Learned estimates of DFT results for known or invented materials (not first-principles results).

We ran ML-r²SCAN+rVV10 on Fm-3m Cu(110) on R3m ZrCl2(0001) (remark: this method failed a lab check) and found that its work of separation is 0.48 J/m².
When P63/mmc Dy(0001) on Pmmn RuB2(001) is calculated with ML-r²SCAN+rVV10 (remark: this method failed a lab check), the work of separation is 4.14 J/m².
We ran ML-r²SCAN+rVV10 on KF(100) on an Ag2GeO3(001) substrate (remark: this method failed a lab check) and found that its work of separation is 0.66 J/m².
When CaNb2O4(011) on an InAs(110) substrate is calculated with ML-r²SCAN+rVV10 (remark: this method failed a lab check), the work of separation is 1.13 J/m².